YTaO4 [P2/c, #13] by ML-r2SCAN -> electron band mass 1.90 m₀
CaCN2 [R-3m], Na on Ca's site by ML-r2SCAN with HSE06 band edges (remark: further charges may be stable) -> (0/1-) acceptor level above the valence band 0.85 eV
Ba2AsF [Fd-3m, #227], single F ↔ As site swap, charge: 0 by ML-r2SCAN -> energy cost of swapping two nearby atoms 1.90 eV
interface of In0.25Ga0.75As0.75Sb0.25 with Ga0.3125Al0.6875As, (001) orientation, at the in-plane lattice constant of InP by ML-HSE06+SOC (remark: this method failed a lab check) -> valence band offset of In0.25Ga0.75As0.75Sb0.25 with respect to Al0.6875Ga0.3125As 0.48 eV
Zr6Al9Zn6In2AgIr4 [Amm2] by ML-r2SCAN -> plasma energy 2.47 eV
Ba2ZrSnO6 [Fm-3m, #225], O vacancy by ML-DD-RSH-CAM (remark: further charges may be stable) -> (1+/0) donor level above the valence band 3.79 eV
TeSO5 [P-1, #2] by ML-r2SCAN -> electron band mass 1.41 m₀
Mn4Ni2Bi3O15 [Cmmm] by ML-r2SCAN+rVV10 -> predicted E_g 0.00 eV
(100)-oriented Bi3CuS surface [Cmcm, #63] by ML-r2SCAN -> E_vac − E_F 4.09 eV
Cs2RbScCl6 [Fm-3m, #225] by ML-r2SCAN+rVV10 -> predicted E_g 4.72 eV
C12H12Cl2Br2O4S [P-1, #2] by ML-r2SCAN+rVV10 -> electron band mass 7.3 m₀
amorphous Ge22Te13Se65 (at.%) by ML-r2SCAN+rVV10 (remark: a learned potential made the glass) -> gravimetric density 4.39 g/cm3
ZrMnP [P-62m, #189] by ML-r2SCAN, quasi-harmonic to first order -> mean linear thermal expansion coefficient at room temperature from r2SCAN 10.2 10⁻⁶/K
LaCuBiSe [P21/c, #14] by ML-GW (G0W0@HSE06) -> predicted E_g 0.41 eV
NaY(CO3)Cl2 [P2/m, #10] by ML-r2SCAN -> optical permittivity ε_opt 2.67
ordered Mg0.2Zn0.8O [Imm2, #44] by ML-r2SCAN -> predicted E_g 1.58 eV
V6RuGa [Pm-3], (211) surface by ML-r2SCAN -> E_vac − E_F 4.15 eV
Ca23PbW7PoO48 [P-1, #2], Mg atom occupying a W lattice site by ML-r2SCAN with HSE06 band edges (remark: further charges may be stable) -> (0/1-) acceptor level above the valence band 0.54 eV
BiIn3S4 [Cc, #9], H interstitial by an ML model of the study of a defect (r2SCAN+rVV10, against HSE06's band edges) (remark: further charges may be stable) -> mid-gap defect formation energy in the most favourable chemical-potential limit 0.49 eV
Ho8In3B15Se3O36 [Ima2, #46], Se vacancy by ML-r2SCAN with HSE06 band edges (remark: further charges may be stable; 4f levels left out) -> (1+/0) donor level above the valence band 1.93 eV
Y7Ni3Se12 [P1, #1] by ML-r2SCAN+rVV10 -> lattice contribution to the thermal conductivity at room temperature (directional average, single isotope per element, r2SCAN + BTE) 1.11 W/m-K
ScC [I4/mmm], (001) surface by ML-r2SCAN -> energy of sulfur adsorption with the regularized-restored SCAN (r²SCAN) functional -3.04 eV
amorphous SiO2/HfO2 with an oxide layer of 75% Li and 25% In by ML-r2SCAN (remark: a learned potential made the glass; this method failed a lab check; the HfO2 is largely crystalline) -> V_th shift -0.760 V
(130)-oriented Ca5Pr2Rh surface [Cmcm, #63] by ML-PBEsol -> E_vac − E_F 2.84 eV
F-43m ZrCoBi(110) covered by Fm-3m Al(110) by ML-r2SCAN+rVV10 with HSE06 band edges (remark: this method failed a lab check) -> Schottky barrier to the conduction band 0.45 eV
Au(110)/monolayer BiOCl contact by ML-r2SCAN+rVV10 with HSE06 band edges (remark: this method failed a lab check) -> Schottky barrier to the conduction band -0.09 eV
Cs2Cd2SbTeCl [I4mm] by ML-r2SCAN -> bulk modulus B_0 19.0 GPa
La2Y4Si2Ni3PbO18 [Cmc21, #36] by ML-r2SCAN+U -> hole effective mass m_h* 4.9 m₀
RbNbH2Cl8 [P-1, #2] by ML-r2SCAN+rVV10 -> predicted E_g 2.56 eV
(100)-oriented KNaTa2Si4O14 surface [Pc, #7] by ML-r2SCAN -> γ_surf 1.17 J m⁻²
ZrSiTe/monolayer SnS contact by ML-r2SCAN+rVV10 with HSE06 band edges (remark: this method failed a lab check) -> Schottky barrier to the conduction band 1.72 eV
BaRh2P2 [I4/mmm, #139] by ML-r2SCAN -> α_V/3 at room temperature 12.7 10⁻⁶/K